Machine-learning estimates for known or invented materials (not calculations).

Sr<sub>2</sub>VN<sub>3</sub> (C2/c), for T = 300 K
functional: ML-DFT (r2SCAN)
isotopically pure lattice thermal conductivity: 2.2 W/(m K)